{"formula": "a-Se75Sb12Hg11As2", "xc": "ML-HSE06 hybrid DFT", "remark": "a learned potential made the glass", "estimated gap without tail states [eV]": 1.61}
{"formula": "HfCo4Ge6", "sg": "I-42m, No. 121", "xc": "ML-r2SCAN meta-GGA", "energy of formation [eV per atom]": -0.16}
{"formula": "CaAgPO4", "sg": "Pnma", "xc": "ML-r2SCAN meta-GGA", "electronic permittivity": 3.08}
{"formula": "LiZrNbO5(102) surface", "sg": "Pnma, No. 62", "xc": "ML-RPBE", "adsorption energy of O by RPBE [eV]": 2.54}